Machine-learning estimates, not calculations

{"compound": "diamond cubic Si", "space_group": "Fd3̄m, cubic", "system": "pair made of a Mn interstitial and a substitutional Pt impurity (Mnᵢ–Pt_Si)", "method": "ML-estimated HSE", "remark": "shallow levels aren't counted", "(0/-1) acceptor level above the valence band [eV]": 0.95}